Machine-learning estimates, not calculations

We ran ML-estimated HSE06 on interstitial F next to interstitial K in alpha-quartz SiO2 (space group P3221) (remark: shallow levels aren't counted) and found that its thermodynamic +1/0 level above the valence band is 0.93 eV.
When the B_Si-Fe_i complex in 4H-SiC is calculated with ML-estimated HSE06 (remark: shallow levels aren't counted), the 0/-1 level relative to the VBM is 3 eV.
We ran surrogate HSE06 on a nearest-neighbor pair of a lithium atom at an interstitial site and tungsten on the hafnium site in monoclinic HfO2 (space group P21/c) (remark: shallow levels aren't counted) and found that its ε(0/-2) referenced to the valence band edge is 5.14 eV.
When the nearest-neighbour configuration of the N interstitial and Cu at an interstitial site in silicon is calculated with estimated HSE06 (remark: shallow levels aren't counted), the E(+2/+1) − E_VBM is 0.01 eV.
When Nb in place of one W atom next to a Cl atom at an interstitial site in bulk 2H-WS2 is calculated with ML-predicted HSE06 (remark: shallow levels aren't counted), the transition level for 0/-1 relative to the VBM is 1.38 eV.
We ran estimated HSE06 on fluorine substituting for oxygen paired with an extra, interstitial copper atom in α-Al2O3 (remark: shallow levels aren't counted) and found that its 0/-2 level relative to the VBM is 7.57 eV.
We ran ML-HSE06 on Ni on Al's site next to interstitial Co in wurtzite AlN (remark: shallow levels aren't counted) and found that its ε(-1/-2) referenced to the valence band edge is 5.1 eV.
When the nearest-neighbour configuration of a single O vacancy and substitutional C on the O site in rock-salt MgO is calculated with ML-estimated HSE06 (remark: shallow levels aren't counted), the ε(+8/+6) − E_V is 0.16 eV.
When a N_O substitution next to a W atom occupying a Sn site in rutile SnO2 (space group P42/mnm) is calculated with ML-estimated HSE06 (remark: shallow levels aren't counted), the +2/+1 level relative to the VBM is 0.95 eV.
When a single B atom replacing Hf and a single H interstitial side by side in HfZrO4 (space group Pc) (an ordered alloy) is calculated with surrogate HSE06 (remark: shallow levels aren't counted), the +2/+1 level relative to the VBM is 0.73 eV.
When a complex of an Al atom occupying a W site and substitutional Ba on the W sublattice in bulk 2H-WSe2 is calculated with ML-predicted HSE06 (remark: shallow levels aren't counted), the position of the +1/0 level above the VBM is 0.18 eV.
We ran surrogate HSE06 on a nearest-neighbor pair of lithium on the gallium site and carbon substituting for gallium in beta-Ga2O3 (space group C2/m) (remark: shallow levels aren't counted) and found that its +1/0 level relative to the VBM is 1.23 eV.
When Na on the In sublattice adjacent to Ti occupying one In site in bixbyite In2O3 is calculated with estimated HSE06 (remark: shallow levels aren't counted), the ε(0/-1) referenced to the valence band edge is 0.73 eV.
We ran ML-estimated HSE06 on the first-neighbour pair formed by one P atom in place of a host O atom and Nb on the Zr sublattice in monoclinic ZrO2 (space group P21/c) (remark: shallow levels aren't counted) and found that its +6/+4 ionization level above the VBM is 2 eV.
When Zn at a site normally held by Sr and the Zr_Ti substitutional defect on neighbouring sites in antiferrodistortive SrTiO3 is calculated with estimated HSE06 (remark: shallow levels aren't counted), the transition level above valence band (+1/0) is 0.41 eV.
When a complex of substitutional Cl on the O site and substitutional N on the O site at nearest-neighbour separation in cuprite (Cu2O) is calculated with ML-estimated HSE06 (remark: shallow levels aren't counted), the +1/0 thermodynamic level (from VBM) is 0.26 eV.